Machine-learning estimates, not calculations

Ho2O2Se(01-11) [P-3m1] with a Bi3Se4(0001) [R-3m] overlayer was studied in ML-predicted r²SCAN+rVV10 (remark: this method failed a lab check: work of separation), where its work per unit area to separate the interface into two free surfaces equals 0.32 J/m2.

Within ML-predicted r²SCAN+rVV10, NiSi(011) [Pnma] with a Ni2B(101) [I4/mcm] overlayer is found to have a work per unit area to separate the interface into two free surfaces of 4.33 J/m2.